Machine-learning estimates, not calculations

crystal & functional & work of separation [J m-2] \\
\hline
Pd$_{2}$Ge(10$\bar{1}$0) grown on WC(11$\bar{2}$0) & ML-r2SCAN+rVV10 & 3.55 \\
TiRe(100) grown on ZrTe(10$\bar{1}$0) & ML-r2SCAN+rVV10 & 1.86 \\
Fe$_{2}$B(211) grown on TiSi$_{2}$(021) [Cmcm] & ML-r2SCAN+rVV10 & 3.56 \\
Fm-3m Au(100) on C2/m Ni3Sn4(20-1) & ML-r2SCAN+rVV10 & 2.21 \\